Machine-learning estimates, not calculations

a Ba(110) coating on corundum-structured Ga2O3(0001) was studied in ML-estimated r2SCAN+rVV10 (remark: this method failed a lab check: a work of adhesion's change between two substrates), where its work of separation equals 2.21 J/m².
LiF(100) (Fm-3m) on NbRuSb(100) (F-43m) was studied in ML-estimated r2SCAN+rVV10, where its work of separation equals 0.46 J/m².
Pt2Si(100) (I4/mmm) on BeF2(10-10) (P3121) was studied in ML-estimated r2SCAN+rVV10 (remark: this method failed a lab check: work of separation), where its work of separation equals 0.39 J/m².
Im-3m Fe(100) on P63/mcm Mn5Ge3(10-10) was studied in ML-estimated r2SCAN+rVV10, where its work of separation equals 3.35 J/m².
Within ML-estimated r2SCAN+rVV10, a CuAu(101) coating on SrMoO4(001) (remark: this method failed a lab check: a work of adhesion's change between two substrates) is found to have a work of separation of 0.55 J/m².
Within ML-estimated r2SCAN+rVV10, Ti3AlN(100) (Pm-3m) on TiAl(101) (P4/mmm) is found to have a work of separation of 3.13 J/m².
Pm-3m YAg(110) on Imma BaPbO3(001) was studied in ML-estimated r2SCAN+rVV10 (remark: this method failed a lab check: work of separation), where its work of separation equals 4.78 J/m².
Within ML-estimated r2SCAN+rVV10, PdCu3(100) (Pm-3m) on Na(100) (Im-3m) is found to have a work of separation of 1.45 J/m².
Ta2N(0001) (P-31m) on Mo2GaC(0001) (P63/mmc) was studied in ML-estimated r2SCAN+rVV10, where its work of separation equals 6.6 J/m².
Within ML-estimated r2SCAN+rVV10, Fe3Al2Si4(001) (Cmcm) on Nb6C5(11-1) (C2/m) is found to have a work of separation of 4.07 J/m².
Within ML-estimated r2SCAN+rVV10, MnAl(201) (P4/mmm) on Cu3TaSe4(110) (P-43m) (remark: this method failed a lab check: work of separation) is found to have a work of separation of 1.47 J/m².
CdSe(11-20) (P63mc) on Tm2O2S(01-11) (P-3m1) was studied in ML-estimated r2SCAN+rVV10, where its work of separation equals 0.44 J/m².
TiSi(001) (Pnma) on RbCl(110) (Fm-3m) was studied in ML-estimated r2SCAN+rVV10 (remark: this method failed a lab check: work of separation), where its work of separation equals 0.7 J/m².
Within ML-estimated r2SCAN+rVV10, ZrNi3(0001) (P63/mmc) on TaNi2(001) (I4/mmm) is found to have a work of separation of 4.29 J/m².
InTe(111) (Fm-3m) on YSi(010) (Cmcm) was studied in ML-estimated r2SCAN+rVV10, where its work of separation equals 1.67 J/m².
Within ML-estimated r2SCAN+rVV10, CoAl(100) (Pm-3m) on TiAl(001) (P4/mmm) is found to have a work of separation of 7.23 J/m².
Bi2O3(010) (P21/c) on Ga2O3(01-12) (R-3c) was studied in ML-estimated r2SCAN+rVV10, where its work of separation equals 0.61 J/m².
GdGaO3(110) (Pnma) on RhF3(01-12) (R-3c) was studied in ML-estimated r2SCAN+rVV10, where its work of separation equals 2.25 J/m².
Within ML-estimated r2SCAN+rVV10, Pm-3m SrTl(100) on Cmcm ScGe(001) is found to have a work of separation of 1.44 J/m².
Pnma YAlO3(110) on P312 SrGeTeO6(11-20) was studied in ML-estimated r2SCAN+rVV10, where its work of separation equals 2.67 J/m².
P-6m2 TaN(11-20) on P63/mmc RhTe(10-11) was studied in ML-estimated r2SCAN+rVV10, where its work of separation equals 2.76 J/m².
Within ML-estimated r2SCAN+rVV10, Si2CN4(100) (Aea2) on ZrSe2(0001) (P-3m1) is found to have a work of separation of 0.31 J/m².
P63/mcm Sc5Si3(0001) on Fm-3m Li2S(111) was studied in ML-estimated r2SCAN+rVV10 (remark: this method failed a lab check: work of separation), where its work of separation equals 0.97 J/m².
Within ML-estimated r2SCAN+rVV10, CoSi2(110) (Fm-3m) on Ta3N5(001) (Cmcm) (remark: this method failed a lab check: work of separation) is found to have a work of separation of 1.97 J/m².